Predictions of a model fitted to DFT for known or invented materials (not first-principles results):

Within ML-DFT (r2SCAN), Zr3MnTc3V3 (P63mc, No. 186) is found to have a size of the spin polarisation at Fermi level of 1.1 %.
Within ML-DFT (r2SCAN), Al4Fe3Zr2 (P-3m1, No. 164) is found to have a size of the spin polarisation at Fermi level of 1.2 %.
Ni5FeMg3La3B2 (P3m1, No. 156) was studied in ML-DFT (r2SCAN), where its size of the spin polarisation at Fermi level equals 0.8 %.
Zr27MnTe26 (P-6m2, No. 187) was studied in ML-DFT (r2SCAN), where its size of the spin polarisation at Fermi level equals 1.9 %.